Estimates from a network trained on simulations (not simulated directly):

Calculations on SrCuP (space group P63/mmc, #194) with ML-r2SCAN+rVV10 yield an average linear thermal expansion coefficient at 300 K of 13.2 ppm/°C.

With ML-r2SCAN, quasi-harmonic to first order, we obtain for YCo2B2 (space group I4/mmm, #139) a mean linear thermal expansion coefficient at 300 K from r2SCAN of 7.4 ppm/°C.

With ML-r2SCAN, quasi-harmonic to first order, we obtain for ThOs2P2 (space group Pnma, #62) a mean linear thermal expansion coefficient at 300 K from r2SCAN of 6.6 ppm/°C.

With ML-r2SCAN, quasi-harmonic to first order, we obtain for ZnLaGaO4 (space group R3m, #160) a mean linear thermal expansion coefficient at 300 K from r2SCAN of 6.6 ppm/°C.

With ML-r2SCAN, quasi-harmonic to first order, we obtain for Sc4Ir2Pd (space group I4/mmm, #139) a mean linear thermal expansion coefficient at 300 K from r2SCAN of 8.9 ppm/°C.

With ML-r2SCAN+U, we obtain for Na4TiNi2O7 (space group P-1, #2) an average linear thermal expansion coefficient at 300 K of 14.4 ppm/°C.

Calculations on Rh3P (space group Pm-3m, #221) with ML-r2SCAN, quasi-harmonic to first order yield a mean linear thermal expansion coefficient at 300 K from r2SCAN of 9.9 ppm/°C.

With ML-r2SCAN meta-GGA, we obtain for RaCu3O4 (space group Cmmm, #65) an average linear thermal expansion coefficient at 300 K of 11.6 ppm/°C.

Calculations on infinite-layer BaCuO2 with ML-r2SCAN meta-GGA yield an average linear thermal expansion coefficient at 300 K of 14.0 ppm/°C.

With ML-r2SCAN, quasi-harmonic to first order, we obtain for C16H19OP (space group Pc) a mean linear thermal expansion coefficient at 300 K from r2SCAN of 25.2 ppm/°C.

With ML-r2SCAN, quasi-harmonic to first order, we obtain for BeZrN2 (space group Pna21, #33) a mean linear thermal expansion coefficient at 300 K from r2SCAN of 5.4 ppm/°C.

Calculations on AgTiVO5 (space group P21/m) with ML-r2SCAN meta-GGA yield an average linear thermal expansion coefficient at 300 K of 8.0 ppm/°C.

With ML-r2SCAN meta-GGA, we obtain for C18H28N4O8 (space group P-1, #2) an average linear thermal expansion coefficient at 300 K of 23.1 ppm/°C.

With ML-r2SCAN, quasi-harmonic to first order, we obtain for V6Co16In7Ge (space group Fm-3m, #225) a mean linear thermal expansion coefficient at 300 K from r2SCAN of 11.0 ppm/°C.

With ML-r2SCAN meta-GGA, we obtain for BaV2O6 (space group Pnma, #62) an average linear thermal expansion coefficient at 300 K of 13.4 ppm/°C.

Calculations on WRh9Ga2 (space group P4/mmm) with ML-r2SCAN+rVV10, quasi-harmonic to first order yield a mean linear thermal expansion coefficient at 300 K from r2SCAN of 9.0 ppm/°C.

With ML-r2SCAN, quasi-harmonic to first order, we obtain for Zn3BeS4 (space group I-42m) a mean linear thermal expansion coefficient at 300 K from r2SCAN of 7.4 ppm/°C.

Calculations on ScCoSi (space group Pnma, #62) with ML-r2SCAN, quasi-harmonic to first order yield a mean linear thermal expansion coefficient at 300 K from r2SCAN of 9.5 ppm/°C.

Calculations on Li2GaAgSeS2 (space group Cc, #9) with ML-r2SCAN+rVV10, quasi-harmonic to first order yield a mean linear thermal expansion coefficient at 300 K from r2SCAN of 11.4 ppm/°C.

Calculations on ordered BaAl0.5In1.5Cl8 (space group C2/m, #12) with ML-r2SCAN meta-GGA yield an average linear thermal expansion coefficient at 300 K of 26.9 ppm/°C.

Calculations on RbFeCr2O8 (space group Pnma, #62) with ML-r2SCAN, quasi-harmonic to first order yield a mean linear thermal expansion coefficient at 300 K from r2SCAN of 16.1 ppm/°C.

With ML-r2SCAN, quasi-harmonic to first order, we obtain for U2GeSb3 (space group P-4m2, #115) a mean linear thermal expansion coefficient at 300 K from r2SCAN of 12.2 ppm/°C.

With ML-r2SCAN+rVV10, quasi-harmonic to first order, we obtain for K18SbP5 (space group P-6m2) a mean linear thermal expansion coefficient at 300 K from r2SCAN of 31.4 ppm/°C.

With ML-r2SCAN, quasi-harmonic to first order, we obtain for Nb3Ge5 (space group I4/mcm, #140) a mean linear thermal expansion coefficient at 300 K from r2SCAN of 10.4 ppm/°C.

Calculations on Ti4Se5 (space group I4/m, #87) with ML-r2SCAN+U yield an average linear thermal expansion coefficient at 300 K of 13.6 ppm/°C.

With ML-r2SCAN+rVV10, quasi-harmonic to first order, we obtain for CdGa2SnSb4 (space group I-42m, #121) a mean linear thermal expansion coefficient at 300 K from r2SCAN of 6.3 ppm/°C.

Calculations on KPaV2O8 (space group P-3m1, #164) with ML-r2SCAN meta-GGA yield an average linear thermal expansion coefficient at 300 K of 7.9 ppm/°C.

Calculations on Th2TiNiSe2O5 (space group I-4, #82) with ML-r2SCAN, quasi-harmonic to first order yield a mean linear thermal expansion coefficient at 300 K from r2SCAN of 8.6 ppm/°C.

Calculations on Nb4P2S21 (space group P21, #4) with ML-r2SCAN+rVV10 yield an average linear thermal expansion coefficient at 300 K of 13.7 ppm/°C.

With ML-r2SCAN meta-GGA, we obtain for Sr2BiMnS5 (space group Cmc21, #36) an average linear thermal expansion coefficient at 300 K of 16.0 ppm/°C.

Calculations on Be7Al8Si7N22 (space group R3c, #161) with ML-r2SCAN, quasi-harmonic to first order yield a mean linear thermal expansion coefficient at 300 K from r2SCAN of 3.0 ppm/°C.

Calculations on Sc3CBi (space group Pm-3m, #221) with ML-r2SCAN, quasi-harmonic to first order yield a mean linear thermal expansion coefficient at 300 K from r2SCAN of 10.4 ppm/°C.